Properties predicted by machine learning (not calculations).

ML-DFT (r2SCAN) run on rhombohedral InSbTeSe2 [No. 160] finished: CBM effective mass = 0.227 mₑ
ML-r²SCAN with HSE06's shift run on amorphous Sn40Hf21Ge4Te35 (at.%) (remark: a learned potential made the glass; this method failed a lab check) finished: predicted Tauc gap = 0.93 eV
ML-RPBE run on rhombohedral Co2Au3Sn [No. 166], (10-11) surface finished: OH adsorption energy (RPBE) = 0.40 eV
ML-r²SCAN+rVV10 run on α-B6O (0001)/cubic ZnSe2 (110) interface (remark: this method failed a lab check) finished: work per unit area to separate the interface into two free surfaces = 2.42 J m⁻²
ML-r²SCAN+rVV10 run on amorphous As30Ge28Te42 (remark: a learned potential made the glass) finished: mass density ρ_m = 5.24 g/cm^3
ML-DD-RSH-CAM run on orthorhombic La2(SeO3)3 [No. 62], N_{O} center (remark: further charges may be stable) finished: charge-state transition level (-/0) referenced to the VBM = 3.00 eV
ML-r²SCAN+rVV10 with HSE06 band edges run on film of orthorhombic SrSn (010) on orthorhombic perovskite YScO3 (001) (remark: this method failed a lab check) finished: n-type SBH = 2.30 eV
ML-DFT (r2SCAN) run on tetragonal Ca4Si4B2RuAu3 [No. 123], (110) surface finished: work function = 3.55 eV
ML-hybrid DFT (HSE06) run on trigonal Ba2SrNb6O18 [No. 152], Nb_{Sr} center (remark: further charges may be stable) finished: charge-state transition level (-/0) referenced to the VBM = 3.85 eV
ML-DFT (r2SCAN) run on amorphous As43Se31S26 (at.%) (remark: a learned potential made the glass) finished: static relative permittivity = 10.1
ML-r²SCAN with HSE06 band edges run on tetragonal Sr4CaO5 [No. 87], Y_{Sr} center (remark: further charges may be stable) finished: charge-state transition level (0/+) referenced to the VBM = 4.93 eV
ML-DFT (r2SCAN) run on tetragonal TiV2 [No. 139] finished: plasma frequency ω_p = 3.71 eV
ML-r²SCAN, quasi-harmonic to first order run on trigonal Ti5ZnSn3 [No. 164] finished: direction-averaged linear expansion coefficient α_L(300 K) computed with the r2SCAN functional = 10.5 ×10⁻⁶ K⁻¹
ML-r²SCAN+U run on PbTa2O6 [P42/mnm] finished: predicted energy band gap = 3.09 eV
ML-DFT (r2SCAN) run on TiAl2 [I4/mmm] (remark: without LO-TO splitting) finished: highest optical phonon frequency at Γ = 374 1/cm
ML-DFT (r2SCAN) run on amorphous Si0.69La0.25Ti0.06O1.02N0.57 (remark: a learned potential made the glass) finished: per-atom formation energy = -2.42 eV per atom
ML-r²SCAN+rVV10 with HSE06 band edges run on film of hexagonal NiSb (10-11) on wurtzite-stannite Cu2HgSiS4 (010) (remark: this method failed a lab check) finished: n-type SBH = 0.55 eV
ML-DFT (r2SCAN) run on tetragonal Ba2PtZn7 [No. 99] finished: predicted energy band gap = 0.00 eV
ML-r²SCAN+rVV10 run on orthorhombic Sr2YMnS5 [No. 36], (100) surface, from the bulk band edges finished: valence band maximum below the vacuum level = 4.86 eV
ML-DFT (r2SCAN) run on tetragonal CrFeAl [No. 107] (remark: without LO-TO splitting) finished: highest optical phonon frequency at Γ = 355 1/cm
ML-r²SCAN+rVV10 run on monoclinic Ba5LaS6 [No. 12] finished: ΔH_f = -2.44 eV per atom
ML-DFT (r2SCAN) run on M-type HoTaO4, (110) surface finished: surface energy σ = 1.32 J m⁻²
ML-r²SCAN+rVV10 run on cubic BaSe (100)/rhombohedral LaCuO2 (11-20) interface (remark: this method failed a lab check) finished: work per unit area to separate the interface into two free surfaces = 0.72 J m⁻²
ML-r²SCAN and HSE06 run on Rb3La2YO6 [P-1] finished: high-frequency dielectric constant = 3.35